{"formula": "TaRh3 on β-Ga2O3(001)", "xc": "ML-r2SCAN with HSE06 band edges", "remark": "this method failed a lab check", "n-type Schottky barrier [eV]": 0.52}
{"formula": "Ti₅Ge₄", "sg": "#62", "xc": "ML-r2SCAN", "plasma energy [eV]": 1.82}
{"formula": "Pt₃S₂", "sg": "#155", "xc": "ML-r2SCAN", "estimated energy band gap [eV]": 0.00}
{"formula": "a-P₀.₉In₀.₁O₂.₄ on 4H-SiC", "xc": "ML-r2SCAN with hybrid band edges", "remark": "a learned potential made the glass; this method failed a lab check", "conduction band offset (P₀.₉In₀.₁O₂.₄ relative to 4H-SiC) [eV]": 4.12}
{"formula": "Ca₃CdS₄", "sg": "#123", "xc": "ML-r2SCAN+rVV10", "isotopically pure average lattice thermal conductivity at room temperature (r2SCAN, BTE) [W m⁻¹ K⁻¹]": 5.8}
{"formula": "amorphous La₁₅.₉Si₁₅.₅Ta₃.₉O₆₄.₇", "xc": "ML-r2SCAN with HSE06's shift", "remark": "a learned potential made the glass; this method failed a lab check", "estimated Tauc-plot optical bandgap [eV]": 5.72}
{"formula": "Ti₃Rh (112) surface", "sg": "#71", "xc": "ML-LDA", "work function Φ [eV]": 4.47}
{"formula": "Ca₃Mg₂Ga₃ (112̄1) surface", "sg": "#189", "xc": "ML-RPBE", "N adsorption energy (RPBE) [eV]": -0.85}
{"formula": "LiSr₂InGe₂", "sg": "#62", "case": "interchange of one Ge atom and one In atom, charge: 0", "xc": "ML-r2SCAN", "close anti-site pair energy [eV]": 1.40}
{"formula": "amorphous Hf₂₀.₃Nb₆.₈Ti₅.₂O₆₇.₈", "xc": "ML-r2SCAN", "remark": "a learned potential made the glass", "low-frequency dielectric constant": 21.2}
{"formula": "YMg₃", "sg": "#166", "case": "interchange of one Y atom and one Mg atom, charge: 0", "xc": "ML-r2SCAN", "close anti-site pair energy [eV]": 1.03}
{"formula": "Ga₅Al₃", "sg": "#140", "xc": "ML-r2SCAN, quasi-harmonic to first order", "mean linear thermal expansion coefficient at room temperature from r2SCAN [ppm/°C]": 23.7}